ML-r²SCAN gives Ac2CN2S2 (C2/m) a phonon contribution to the Helmholtz free energy (T = 298 K) of 23 meV/atom.

ML-r²SCAN predicts that Cr24Pd3Rh23Si12Y8 (P3m1) has an ε″(633 nm) of 24.3.

ML-r2SCAN+U gives CrLaO6Te (P312) a predicted lowest direct bandgap including spin-orbit interaction of 3.23 eV.

ML-r2SCAN+rVV10 gives Bi2OTe2 (P4/nmm) a Debye temperature from the first moment of the phonon density of states of 242 K.

ML-r2SCAN+U gives CaF7FeSr (P2/c) (at 300 K) a percentage contribution of four-phonon processes to the scattering of heat-carrying phonons of 22.1.

ML-r2SCAN+U gives silver titanate (P63/mcm) a predicted V(∂Eg^dir/∂V) of -0.13 eV.

ML-r2SCAN+rVV10 predicts that ClFeMgO2 (P21/m) has an energy of formation including the spin-orbit interaction of -2.09 eV/atom.

ML-r²SCAN predicts that La2P2Pt (P63/mmc) has a resistivity–mean free path product along the worst axis of 119 ×10⁻¹⁶ Ω m².

ML-r²SCAN gives CuGe3Ni2Zn (Cmcm) a spectral position of the reflectivity minimum of 452 nm.

ML-r2SCAN+rVV10 gives BaSc5Ga5Ir (P21/m) a bulk modulus under hydrostatic loading of 65 GPa.

ML-r²SCAN predicts that AlCu2Zr3 (P4/mmm) has a total magnetic moment per atom of 0.001 μB per atom.

ML-r2SCAN+U shifted to the HSE06 gap predicts that Mn3O16Te2Ti3 (Cm) has a η_max of an ideal 0.5 μm thick solar cell (direct transitions only) of 17.6 %.

ML-r²SCAN gives BaF4KLi (Cmcm) a specific heat at constant volume at 298 K of 0.596 J/g·K.

ML-r²SCAN gives GaIn2Mg10Pt3 (P-3m1) a TD of 261 K.

ML-r2SCAN+rVV10 predicts that a film of I4/mmm In (110) on P21/c MoO2 (010) has a Φ(In) − Φ(MoO2) of -2.06 eV.

ML-r2SCAN+U+rVV10 shifted to the HSE06 gap predicts that Tl12H24Ca2CoN6O24 (P-1) has a direct-transition absorption coefficient α(589 nm) of 0.0 per μm.

ML-r²SCAN predicts that sodium trititanate (P21/m) (at 300 K) has a polycrystalline lattice thermal conductivity (100 nm grain size) of 1.94 W/m-K.

ML-r2SCAN+U predicts that Cr2F7 (Imma) has a MFA critical temperature Tc of 80 K.

ML-r2SCAN+U predicts that Cd2NiO6W (C2/m) has a DOS effective mass m*_DOS (holes) of 3.77 m0.

ML-r2SCAN+rVV10 predicts that P4/mmm CuAu(101) on R-3m SrSn2As2(0001) has a Φ(CuAu) − Φ(SrSn2As2) of 1.31 eV.

ML-r²SCAN predicts that SrRhGa3 (I4mm) has an interband ε2 at 1.25 eV of 35.4.

ML-r²SCAN predicts that Ga2Te6Zn3 (R3) has a r2SCAN-calculated gap in the absence of spin-orbit effects of 1.29 eV.

ML-r2SCAN+U gives Cl6In2RbU (R3) a saturation magnetisation μ_0M_s of 0.101 T.

ML-r2SCAN+rVV10 shifted to the HSE06 gap predicts that AgAs2Ca3PRb2 (Pbca) has a refractive index n in the crystallographic c direction at λ = 589 nm of 3.19.